Values estimated by a neural network for real and hypothetical materials:

Compound & Functional & Remark & n-type Schottky barrier height [eV] \\
\hline
LaS deposited on SiGe (001) & ML-r2SCAN with HSE06 band edges & this method failed a lab check & 0.76 \\
RuSb deposited on GaN (0001) & ML-r2SCAN with HSE06 band edges & this method failed a lab check & 0.40 \\